Estimates, from a fitted model

Columns: ML-estimated lattice constant c [Å]; ML-estimated hardness H [HV]
EuAl2.5Sn1.5 (I4/mmm): 10.67 344
V$_9$S$_7$Rh (P$\bar{6}$): 5.008 633
RbCr2In2 (I4/mmm): 10.05 199
Rb$_{0.8}$Ni$_{1.6}$SeTe$_{0.9}$O$_{0.1}$ (I4/m): 11.49 202
LaAg$_{0.4}$Au$_{0.6}$Sb$_2$ (P4/nmm): 11.74 216
K$_2$Li$_4$Co$_2$O$_5$ (P4$_2$/mnm): 7.40 348
GdMn$_2$GeP (I4/mmm): 8.42 583
Y$_3$Zn$_2$Sn$_4$ (P6$_3$/mmc): 9.46 282
Gd$_{0.8}$Zn$_{12}$Ir$_{0.2}$ (I4/mmm): 7.22 407
Pd$_{1.3}$Mn$_{0.7}$Si (P$\bar{6}$2m): 4.268 542
Sn0.9Al0.1 (I41/amd): 5.77 64
Mg$_2$AlSn$_2$Rh$_5$ (P4/mbm): 5.83 698
Mn0.126Fe0.014Pb0.67O2.2Te4 (R-3m): 24.53 159
Ba0.02Ce0.98Cd0.8Sb2 (P4/nmm): 10.32 248
NdAs2Pt4 (P42/mnm, #136): 5.38 477
YAl$_6$Pt$_6$ (P6/mmm): 6.61 924
LaCdPd (P$\bar{6}$2m): 3.619 319
K$_3$Na$_3$Nb$_8$P$_5$N$_{35}$ (R32): 10.90 585
SiSTe3 (P-31m): 11.48 134